ML estimates.

We ran ML-DFT-r2SCAN on CdMgS<sub>2</sub> [Pna2<sub>1</sub>, #33] and found that its highest shear-mode piezoelectric charge coefficient is 14.2 pC/N.

When ZnHgSe<sub>2</sub> [Pmn2<sub>1</sub>, #31] is calculated with ML-DFT-r2SCAN, the highest shear-mode piezoelectric charge coefficient is 11.2 pC/N.